crystal	symmetry	system	method	remark	result
hexagonal Ru(0001)/cubic YZn(110) junction	-	-	ML-r2SCAN+rVV10	this method failed a lab check	work of separation 3.83 J/m²
MgBiCuS3(1 0 0)	#62	-	ML-r2SCAN+rVV10	-	ionization potential 4.53 eV
Al(Pd) alloy at 500 K	-	-	ML-r²SCAN	-	free energy of segregation to grain boundaries -0.38 eV
Fm-3m ThP(100) on Fm-3m ZrO2(111)	-	-	ML-r2SCAN+rVV10 with HSE06 band edges	this method failed a lab check	electron barrier 0.59 eV
amorphous P90Au10 oxide	-	-	ML-r²SCAN	a learned potential made the glass	static dielectric constant 6.16
Sr10Al5O19	#71	-	ML-r²SCAN	-	formation energy -3.06 eV/atom
YZr4Zn4Ni36(2 1 0)	#136	-	ML-r²SCAN	-	surface energy 2.30 J/m2
YB12 on Ge(001)	-	-	ML-r²SCAN	-	interface energy 1.55 J/m²
potassium niobate	#12	Ru_O center	ML-r2SCAN with HSE06 band edges	further charges may be stable	transition level above valence band (+1/0) 3.05 eV
LiInSn(1 1 1)	#216	-	ML-r²SCAN	-	surface energy 0.63 J/m2
Sc6TeO12(0001)	#148	-	ML-r²SCAN	-	ionization potential 7.04 eV
melt-quenched amorphous 52.8TeO2·22.7Nb2O5·24.5WO3	-	-	ML-r²SCAN	a learned potential made the glass	static dielectric constant 23.3
As2O5	P41212	Se on As's site	ML-r2SCAN with HSE06 band edges	further charges may be stable	transition level above valence band (+1/0) 2.92 eV
β-(AlxGa1−x)2O3 (x = 0.75)–β-Ga2O3 heterointerface grown on β-Al0.5Ga1.5O3(001)	-	-	an ML model of a dielectric-dependent hybrid+SOC	this method failed a lab check	electron barrier from the first layer into the second -1.33 eV
TlGdMg2F8	#4	-	ML-HSE	-	predicted band gap 6.28 eV
Cu2NiSe4	#2	-	ML-HSE	-	predicted band gap 0.00 eV